Estimates from a network trained on simulations for real and hypothetical materials

Task: estimate the ML-r²SCAN+D3 result for amorphous As25Ga10Ge6Se59 (remark: a learned potential made the glass).
Answer: estimated gap without tail states 1.66 eV